Neural-network predictions for known or invented materials (not calculations):

Task: estimate the ML model of a dielectric-dependent hybrid+SOC result for the La0.5Y0.5Al0.5Sc0.5O3/KTaO3 heterojunction, (001) orientation, at the in-plane lattice constant of PbTiO3 (remark: this method failed a lab check).
Answer: electron barrier from the first layer into the second -2.90 eV

Task: estimate the ML model of a dielectric-dependent hybrid+SOC result for the β-Al1.25In0.25Ga0.5O3/β-(Al0.625Ga0.375)2O3 heterojunction, (−201) orientation, at the in-plane lattice constant of β-Al1.25Ga0.75O3 (remark: this method failed a lab check).
Answer: electron barrier from the first layer into the second 0.37 eV

Q: What does an ML model of a dielectric-dependent hybrid+SOC give for the KNbO3/AgNbO3 heterojunction, (001) orientation, at the in-plane lattice constant of KSbO3 (remark: this method failed a lab check)?
A: The electron barrier from the first layer into the second is 0.02 eV.

Q: What does an ML model of a dielectric-dependent hybrid+SOC give for the SrTi0.25Ge0.75O3/LaYO3 heterojunction, (001) orientation, at the in-plane lattice constant of Ba0.5Pb0.5Zr0.5Ge0.5O3 (remark: this method failed a lab check)?
A: The electron barrier from the first layer into the second is 2.99 eV.

Q: What does an ML model of a dielectric-dependent hybrid+SOC give for the β-Al1.25In0.5Ga0.25O3/β-Al0.75In0.5Ga0.75O3 heterojunction, (001) orientation, at the in-plane lattice constant of β-AlIn0.25Ga0.75O3 (remark: this method failed a lab check)?
A: The electron barrier from the first layer into the second is -0.40 eV.

Q: What does an ML model of a dielectric-dependent hybrid+SOC give for SrSnO3/SrTiO3 on La0.5Bi0.5Al0.75Sc0.25O3(001) (remark: this method failed a lab check)?
A: The electron barrier from the first layer into the second is -0.31 eV.

Task: estimate the ML model of a dielectric-dependent hybrid+SOC result for KTa0.25Nb0.75O3/PbSn0.5Ti0.5O3 on CaTiO3(001) (remark: this method failed a lab check).
Answer: electron barrier from the first layer into the second 0.99 eV

Task: estimate the ML model of a dielectric-dependent hybrid+SOC result for the BiAl0.25Sc0.75O3/SrTiO3 heterojunction, (001) orientation, at the in-plane lattice constant of PbTiO3 (remark: this method failed a lab check).
Answer: electron barrier from the first layer into the second -0.63 eV

Q: What does an ML model of a dielectric-dependent hybrid+SOC give for the Sr0.5Pb0.5HfO3/Ba0.5Sr0.5Sn0.75Ge0.25O3 heterojunction, (001) orientation, at the in-plane lattice constant of BiScO3 (remark: this method failed a lab check)?
A: The electron barrier from the first layer into the second is -2.26 eV.

Q: What does an ML model of a dielectric-dependent hybrid+SOC give for the β-Al0.5In0.25Ga1.25O3/β-AlIn0.5Ga0.5O3 heterojunction, (010) orientation, at the in-plane lattice constant of β-Ga2O3 (remark: this method failed a lab check)?
A: The electron barrier from the first layer into the second is -0.19 eV.

Q: What does an ML model of a dielectric-dependent hybrid+SOC give for YScO3/BiAl0.25Sc0.75O3 on PrScO3(001) (remark: this method failed a lab check)?
A: The electron barrier from the first layer into the second is -2.24 eV.

Q: What does an ML model of a dielectric-dependent hybrid+SOC give for AgNbO3/CaZr0.5Ge0.5O3 on LSAT(001) (remark: this method failed a lab check)?
A: The electron barrier from the first layer into the second is 3.11 eV.

Q: What does an ML model of a dielectric-dependent hybrid+SOC give for PbTiO3/KNbO3 on BaTiO3(001) (remark: this method failed a lab check)?
A: The electron barrier from the first layer into the second is -0.47 eV.

Task: estimate the ML model of a dielectric-dependent hybrid+SOC result for the PbSnO3/Ba0.5Pb0.5ZrO3 heterojunction, (001) orientation, at the in-plane lattice constant of SrZr0.5Sn0.5O3 (remark: this method failed a lab check).
Answer: electron barrier from the first layer into the second 1.32 eV

Task: estimate the ML model of a dielectric-dependent hybrid+SOC result for the β-(Al0.625Ga0.375)2O3/β-(Al0.25Ga0.75)2O3 heterojunction, (010) orientation, at the in-plane lattice constant of β-Al0.25Ga1.75O3 (remark: this method failed a lab check).
Answer: electron barrier from the first layer into the second -0.83 eV

Task: estimate the ML model of a dielectric-dependent hybrid+SOC result for the AgNbO3/PbTi0.5Ge0.5O3 heterojunction, (001) orientation, at the in-plane lattice constant of SrTiO3 (remark: this method failed a lab check).
Answer: electron barrier from the first layer into the second 1.07 eV

Task: estimate the ML model of a dielectric-dependent hybrid+SOC result for the Ba0.5Sr0.5Hf0.5Ti0.5O3/CaSnO3 heterojunction, (001) orientation, at the in-plane lattice constant of KNbO3 (remark: this method failed a lab check).
Answer: electron barrier from the first layer into the second -0.25 eV

Q: What does an ML model of a dielectric-dependent hybrid+SOC give for the La0.5Bi0.5Sc0.5In0.5O3/PbHf0.75Ti0.25O3 heterojunction, (001) orientation, at the in-plane lattice constant of PbHfO3 (remark: this method failed a lab check)?
A: The electron barrier from the first layer into the second is -0.45 eV.

Task: estimate the ML model of a dielectric-dependent hybrid+SOC result for the NaSbO3/BaZr0.5Ti0.5O3 heterojunction, (001) orientation, at the in-plane lattice constant of LSAT (remark: this method failed a lab check).
Answer: electron barrier from the first layer into the second 1.49 eV

Q: What does an ML model of a dielectric-dependent hybrid+SOC give for the SrZr0.25Sn0.75O3/LaScO3 heterojunction, (001) orientation, at the in-plane lattice constant of Sr0.5Pb0.5SnO3 (remark: this method failed a lab check)?
A: The electron barrier from the first layer into the second is 1.41 eV.

Task: estimate the ML model of a dielectric-dependent hybrid+SOC result for the Sr0.5Ca0.5SnO3/KTaO3 heterojunction, (001) orientation, at the in-plane lattice constant of BaZr0.25Ti0.75O3 (remark: this method failed a lab check).
Answer: electron barrier from the first layer into the second -0.23 eV

Q: What does an ML model of a dielectric-dependent hybrid+SOC give for the β-AlGaO3/β-Al0.25In0.25Ga1.5O3 heterojunction, (001) orientation, at the in-plane lattice constant of β-Ga2O3 (remark: this method failed a lab check)?
A: The electron barrier from the first layer into the second is -0.89 eV.

Task: estimate the ML model of a dielectric-dependent hybrid+SOC result for the YGa0.75Lu0.25O3/K0.5Na0.5Ta0.25Nb0.75O3 heterojunction, (001) orientation, at the in-plane lattice constant of PrScO3 (remark: this method failed a lab check).
Answer: electron barrier from the first layer into the second -2.62 eV

Q: What does an ML model of a dielectric-dependent hybrid+SOC give for the La0.5Bi0.5YO3/LaInO3 heterojunction, (001) orientation, at the in-plane lattice constant of LaScO3 (remark: this method failed a lab check)?
A: The electron barrier from the first layer into the second is 0.12 eV.

Task: estimate the ML model of a dielectric-dependent hybrid+SOC result for the β-Al1.25In0.25Ga0.5O3/β-(Al0.125Ga0.875)2O3 heterojunction, (010) orientation, at the in-plane lattice constant of β-Al0.25In0.25Ga1.5O3 (remark: this method failed a lab check).
Answer: electron barrier from the first layer into the second -0.51 eV

Q: What does an ML model of a dielectric-dependent hybrid+SOC give for the β-(Al0.75Ga0.25)2O3/β-Ga2O3 heterojunction, (−201) orientation, at the in-plane lattice constant of β-Al0.5In0.5GaO3 (remark: this method failed a lab check)?
A: The electron barrier from the first layer into the second is -1.17 eV.

Task: estimate the ML model of a dielectric-dependent hybrid+SOC result for the KTaO3/K0.5Ag0.5Ta0.5Nb0.5O3 heterojunction, (001) orientation, at the in-plane lattice constant of Sr0.5Pb0.5Zr0.25Ti0.75O3 (remark: this method failed a lab check).
Answer: electron barrier from the first layer into the second -0.31 eV

Task: estimate the ML model of a dielectric-dependent hybrid+SOC result for the K0.5Na0.5NbO3/CaTiO3 heterojunction, (001) orientation, at the in-plane lattice constant of LaAlO3 (remark: this method failed a lab check).
Answer: electron barrier from the first layer into the second 0.83 eV

Q: What does an ML model of a dielectric-dependent hybrid+SOC give for the BaHf0.25Ge0.75O3/BaHf0.75Sn0.25O3 heterojunction, (001) orientation, at the in-plane lattice constant of La0.5Bi0.5ScO3 (remark: this method failed a lab check)?
A: The electron barrier from the first layer into the second is 2.53 eV.

Task: estimate the ML model of a dielectric-dependent hybrid+SOC result for β-Al1.25In0.5Ga0.25O3/β-Al1.25In0.25Ga0.5O3 on β-Al0.5In0.25Ga1.25O3(001) (remark: this method failed a lab check).
Answer: electron barrier from the first layer into the second 0.19 eV

Task: estimate the ML model of a dielectric-dependent hybrid+SOC result for the CaSn0.75Ti0.25O3/PbZr0.5Hf0.5O3 heterojunction, (001) orientation, at the in-plane lattice constant of CaHfO3 (remark: this method failed a lab check).
Answer: electron barrier from the first layer into the second -0.75 eV

Q: What does an ML model of a dielectric-dependent hybrid+SOC give for the NaNbO3/La0.5Y0.5ScO3 heterojunction, (001) orientation, at the in-plane lattice constant of BiSc0.75In0.25O3 (remark: this method failed a lab check)?
A: The electron barrier from the first layer into the second is 2.91 eV.